Estimated by a model fitted to DFT

Calculations on Pnma Sn2S3(001) on Fm-3m Xe(110) with estimated r2SCAN+rVV10 yield a work of separation W_sep of 0.14 J m⁻².
Calculations on monoclinic NbTe₂(101̄)/tetragonal ZrSiSe(001) with estimated r2SCAN+rVV10 yield a work of separation W_sep of 0.28 J m⁻².
Calculations on cubic CoSi(100)/cubic Nb₃Sn(110) with estimated r2SCAN+rVV10 yield a work of separation W_sep of 4.6 J m⁻².
Calculations on cubic ScF₃(110)/cubic TiNiSn(110) with estimated r2SCAN+rVV10 yield a work of separation W_sep of 1.1 J m⁻².
Calculations on hexagonal Pt₂B(0001)/cubic Co₂MnSi(211) with estimated r2SCAN+rVV10 yield a work of separation W_sep of 3.77 J m⁻².
With estimated r2SCAN+rVV10, we obtain for P-6m2 WN(10-10) on P6/mmm HfB2(11-20) a work of separation W_sep of 2.35 J m⁻².
Calculations on cubic AuZn(100)/cubic GaN(110) with estimated r2SCAN+rVV10 (remark: this method failed a lab check: work of separation) yield a work of separation W_sep of 2.34 J m⁻².
Calculations on trigonal BaMg₂As₂(101̄1)/β-BeO₂H₂(001) with estimated r2SCAN+rVV10 yield a work of separation W_sep of 0.64 J m⁻².